Machine-learning estimates, not calculations

* zinc-blende InP, nearest-neighbour pair of an empty P lattice site and the Ti_In substitutional defect: ML-predicted HSE06 (remark: shallow levels aren't counted) +2/+1 level, VBM-referenced 0.49 eV
* α-Al2O3, Se occupying one O site immediately neighbouring Ca at a site normally held by Al: estimated HSE06 (remark: shallow levels aren't counted) position of the +1/0 level above the VBM 2.04 eV